crystal & symmetry & case & theory & remark & result \\
\hline
CuAlS$_2$(101) on top of BaSnO$_3$(100) & - & - & ML-r2SCAN+rVV10 & this method failed a lab check & work of separation 1.3 J m-2 \\
monoclinic LiOH·H$_2$O & C2/m, monoclinic & (510) facet, from the bulk band edges & ML-r²SCAN & - & E$_{vac}$ − E$_{VBM}$ 6.2 eV \\